Rough figures, taken from calculations and perturbed at random

Q: What does approximate DFT-HSE06 give for the Ge-Ge pair (Ge$_\text{Si}$–Ge$_\text{Si}$) in β-trisilicon tetranitride in P6$_3$/m, no. 176?
A: The E$_{bind}$ (neutral pair from neutral constituents, energy released on pairing) is 0.01 eV.

Task: estimate the approximate DFT-HSE06 result for the F-F pair (F$_\text{C}$–F$_\text{i}$) in 4H-carborundum.
Answer: (+1/0) charge transition level below the CBM 0.6 eV

Task: estimate the approximate DFT-HSE06 result for C on Al's site next to C on Al's site in α-Al2O3 in R-3c (remark: the host may rearrange around C_Al–C_Al(0); C_Al–C_Al(0) may not be converged).
Answer: E$_{bind}$ (C$_\text{Al}$ (q = 0) + C$_\text{Al}$ (q = 0) ⇌ (C$_\text{Al}$-C$_\text{Al}$) (q = 0), energy released on pairing) 5.1 eV

Task: estimate the approximate DFT-HSE06 result for interstitial O in HfO2 in Pca21 (remark: the host may rearrange around O_i(+2)).
Answer: (+2/0) charge transition level above the VBM 1.12 eV